formula; space group; system; functional; remark; result
Hf2VPtN (hafnium vanadium platinum nitride); P4/mmm; -; ML-r²SCAN; -; estimated band gap 0.0 eV
monolayer MoTe2 on Nb2CS2; -; -; ML-r2SCAN+rVV10 with HSE06 band edges; this method failed a lab check; electron barrier 1.4 eV
Pr2IrSn3In2 intermetallic; P3m1; -; ML-r²SCAN; 4f levels left out; estimated band gap 0.0 eV
YNi3 on a ZnO(10-10) substrate; -; -; ML-r2SCAN with HSE06 band edges; this method failed a lab check; electron barrier -0.3 eV
Ba3SrZr2Re2O12; Pn-3m; -; ML-r²SCAN; -; shear modulus 98 GPa
amorphous Al54Bi31Sc15 oxide; -; -; ML-r2SCAN+rVV10; a learned potential made the glass; density 5.5 g/cm³
ZrZn2 on a Si(110) substrate; -; -; ML-r2SCAN with HSE06 band edges; this method failed a lab check; electron barrier 0.3 eV
CaDy2Se4; P2/m; -; ML-r2SCAN+rVV10; 4f levels left out; estimated band gap 1.5 eV
CsSmCdSe3 (cesium samarium cadmium selenide); Cmcm; (101)-oriented surface; ML-r²SCAN; 4f levels left out; ionization potential 4.9 eV
Ag14Sr2Te9 (silver strontium telluride); P-1; -; ML-HSE; -; estimated band gap 0.7 eV
ThSi (thorium silicide); Cmcm; (010)-oriented surface; ML-r2SCAN+rVV10; -; work function 2.8 eV
Ba2LaTaO6 (barium lanthanum tantalum oxide); P2_1/c; Zr_La defect; ML-DD-RSH-CAM; further charges may be stable; transition level above valence band (+1/0) 5.9 eV